Calculated results with some random noise added

With approximate HSE06, we obtain for a complex of Ba substituting for Hf and substitutional N on the O sublattice in monoclinic HfO2 a ε(-1/-3) measured down from the conduction band edge of 2.45 eV.

Calculations on carbon in place of one nitrogen atom in wurtzite AlN with approximate HSE06 (remark: C_N(+4) may not be converged) yield a transition level below conduction band (+4/+1) of 5.8 eV.

Calculations on the Ca_La-Ca_La pair in rhombohedral LaAlO3 in R-3c with approximate HSE06 yield a distance of the +1/0 level below the conduction band of 5.13 eV.

Calculations on Te on P's site next to a vacancy of Ga in zinc-blende GaP in F-43m with approximate HSE06 yield a depth of the +1/0 level below the CBM of 1.92 eV.